Learned estimates of DFT results (not simulated directly)

BaAgB9O15 (R3c, no. 161); ML-r2SCAN meta-GGA; average electron effective mass: 0.74 mₑ
amorphous Nb2O5-HfO2-Ta2O5 (38 mol% Nb2O5 and 8 mol% Ta2O5, balance HfO2); ML-r²SCAN with HSE06's shift (remark: a learned potential made the glass; this method failed a lab check); estimated Tauc band gap: 4.30 eV
C12H8O4Pb (C2/c); ML-r²SCAN+rVV10; effective hole mass: 4.5 mₑ
Ba2ZnSeO6 (R-3m, no. 166); ML-HSEsol; estimated bandgap: 3.35 eV
CsLi3I4 (Cmmm); ML-r²SCAN+rVV10; average electron effective mass: 0.42 mₑ
Fe2NiSe21 (Cmcm, no. 63); ML-r2SCAN meta-GGA; enthalpy of formation: -0.07 eV per atom
Zr3Sn2S8 (P31m), (11-22) surface, from the bulk band edges; ML-r2SCAN meta-GGA; E_vac − E_VBM: 5.46 eV
BiSb3Te6 (Pm, no. 6); ML-r²SCAN+rVV10; isotopically pure average lattice thermal conductivity at 300 K (r2SCAN, BTE): 1.14 W/(m K)